Estimated by a model fitted to DFT

Within ML-predicted r2SCAN+rVV10, Pt(100) on V(110) is found to have an interfacial work of separation of 6.39 J m⁻². Within ML-predicted r2SCAN+rVV10, Pnma Pd3B(001) on P4/mmm TiAl(001) is found to have an interfacial work of separation of 4.22 J m⁻². Within ML-predicted r2SCAN+rVV10, Ir(100) on AlB2(10-11) is found to have an interfacial work of separation of 5.14 J m⁻². hexagonal NbN(10-10) on Ti2O(10-10) was studied in ML-predicted r2SCAN+rVV10, where its interfacial work of separation equals 4.55 J m⁻². Ge(110) on CdF2(110) was studied in ML-predicted r2SCAN+rVV10, where its interfacial work of separation equals 1.36 J m⁻². SnO2(100) covered by Sr(001) was studied in ML-predicted r2SCAN+rVV10 (remark: this method failed a lab check: a work of adhesion's change between two substrates), where its interfacial work of separation equals 2.29 J m⁻². Within ML-predicted r2SCAN+rVV10, RbTbS2(10-14) on ferroelectric orthorhombic HfO2(110) is found to have an interfacial work of separation of 1.1 J m⁻². Within ML-predicted r2SCAN+rVV10, ZrN(100) on PtSb(10-10) is found to have an interfacial work of separation of 1.44 J m⁻².